Values estimated by a neural network for real and hypothetical materials (not first-principles results):

* CaYPtCu in Amm2: ML-DFT (r2SCAN) G 27.3 GPa
* orthorhombic Ca2BiO2(AsO4) in Cmc21, arsenic-site molybdenum (MoAs): ML-r²SCAN with HSE06 band edges (remark: further charges may be stable) ε(0/-) − Ev 3.80 eV
* hexagonal Ni2WSn in P63/mmc: ML-DFT (r2SCAN) Drude plasma frequency 3.30 eV
* rhombohedral Sr3PbO4 in R3m: ML-hybrid DFT (HSE06) (remark: without LO-TO splitting) highest-frequency Γ mode without LO–TO splitting 470 1/cm
* amorphous Ge0.11Si0.12Te0.6S0.17: ML-r²SCAN+D3 (remark: a learned potential made the glass) ΔE_form -0.09 eV/atom
* amorphous SiO2/HfO2 with an oxide layer of 50% Mo and 50% Li: ML-DFT (r2SCAN) (remark: a learned potential made the glass; this method failed a lab check; the HfO2 is largely crystalline) ΔVt -0.752 V
* cubic BN (boron nitride) in F-43m, hydrogen in an interstitial position (H_i): ML-r²SCAN with HSE06 band edges (remark: further charges may be stable) ε(+/0) − Ev 3.84 eV
* monoclinic Mn2SnSiO6 in Cc: ML-r²SCAN+U+rVV10 electron effective mass 0.39 m_0
* tetragonal W2V3P in I41/a: ML-DFT (r2SCAN) heat of formation -0.40 eV/atom
* ZnTe/AlAs0.5Sb0.5 on GaSb(110): ML-HSE06 with spin–orbit coupling (remark: this method failed a lab check) valence band offset Ev(first layer) − Ev(second layer) -0.21 eV
* cubic ScMn2Zn2CrSe8 in Pm-3m, Cr–Se exchange defect, charge: 0: ML-r²SCAN+rVV10 antisite pair formation energy (nearby sites) 4.18 eV
* Cu7W16SbO48 in P1: ML-hybrid DFT (HSE06) heat of formation -1.74 eV/atom
* triclinic K16Li9Al2P9O38 in P-1: ML-DFT (r2SCAN) (remark: without LO-TO splitting) highest-frequency Γ mode without LO–TO splitting 1141 1/cm
* MgZn2As2 in P-3m1, at 300 K: ML-DFT (r2SCAN) lattice thermal conductivity without isotope scattering 2.38 W/m·K
* hexagonal Ti (titanium) in P6/mmm, dilute Cu impurity: ML-DFT (r2SCAN) enthalpy of solution from the pure element 0.43 eV
* hexagonal CeCo3Cu2 (10-11) surface in P6/mmm: ML-DFT (r2SCAN) work function Φ 3.83 eV
* orthorhombic CaTi2O2(AsO4)2 in Fdd2: ML-DFT (r2SCAN) heat of formation -2.48 eV/atom
* orthorhombic RbCaCl3 (rubidium calcium chloride) in Pnma: ML-r²SCAN and r²SCAN+rVV10 electronic contribution to the dielectric constant 2.55
* monoclinic C7H7BN2O in P21/c, native oxygen interstitial (O_i), growth conditions most conducive to defect formation: ML-r²SCAN with HSE06 band edges (remark: further charges may be stable) formation energy with the Fermi level at midgap 2.32 eV
* InxGa1−xAs (x = 0.125)/In0.5625Al0.4375As0.125P0.875 heterojunction, (110) orientation, at the in-plane lattice constant of Al0.9375Ga0.0625As: ML-HSE06 with spin–orbit coupling (remark: this method failed a lab check) conduction band offset Ec(second layer) − Ec(first layer) 0.30 eV
* tetragonal SnF4(001)/orthorhombic BaZnOS(110) heterojunction: ML-r²SCAN+rVV10 with HSE06 band edges valence band offset Ev(film) − Ev(substrate) -5.14 eV
* MnNiGa in P63/mmc: ML-DFT-PBEsol room-temperature resistivity 11.5 uOhm cm
* tetragonal Na6CuCl8 in I4/mmm: ML-DFT (r2SCAN) electron effective mass 11.8 m_0
* Mg0.1875Zn0.8125O/In0.1875Al0.8125N on Al0.0625Ga0.9375N(0001): ML-HSE06 with spin–orbit coupling (remark: this method failed a lab check) valence band offset Ev(first layer) − Ev(second layer) 0.27 eV
* triclinic In2Sb6As3P9O48 in P1: ML-DFT (r2SCAN) (remark: without LO-TO splitting) highest-frequency Γ mode without LO–TO splitting 1237 1/cm
* VIr3/Si(001) stack, with interfacial Ga: ML-DFT (r2SCAN) interfacial energy per unit area (γ_int) -0.01 J m⁻²
* trigonal LiPrNi2P2 in P-3m1: ML-DFT (r2SCAN) room-temperature resistivity 26.1 uOhm cm
* Ta3Cr12Ni12MoH4 in P63/mmc, (10-10) surface: ML-DFT (r2SCAN) surface energy per unit area 2.34 J m⁻²
* triclinic Na2CrTi2Se6 in P-1: ML-DFT (r2SCAN) isotope-pure κph at room temperature, averaged over directions (BTE, r2SCAN) 1.59 W/m·K
* rhombohedral Hf3NbCo8 (10-14) surface in R3m: ML-DFT (r2SCAN) surface energy per unit area 2.64 J m⁻²
* β-Al0.25In0.5Ga1.25O3/β-Al1.5In0.25Ga0.25O3 heterojunction, (010) orientation, at the in-plane lattice constant of β-Al0.75In0.25GaO3: an ML model of a dielectric-dependent hybrid with spin–orbit coupling (remark: this method failed a lab check) valence band offset Ev(first layer) − Ev(second layer) 0.35 eV
* tetragonal In3SbS4 (102) surface in P4/mmm: ML-r²SCAN+rVV10 surface energy per unit area 0.29 J m⁻²